Estimates, from a fitted model

# ML-estimated elastic constant C12 [GPa]; ML-estimated compression modulus [GPa]
Rb2BaI2Br2 8.6 14.7
F₈K₄Si 19.5 33.8
intermetallic NbNi₃SnRu₃ 177 225
intermetallic Cu₀.₁Cr₀.₉ 94 178
F₈K₂Rb₂Te 17.1 21.8
As2.28Pd3.72 129 137
Nd₃Bi₅Se₁₂ (neodymium bismuth selenide) 30.3 48.1
Mg₀.₉₆Zn₀.₀₄O₂H₂ 43.4 41.7
Ga₂Ir₂O₇ (gallium iridium oxide) 190 246
Ni2NI 66 60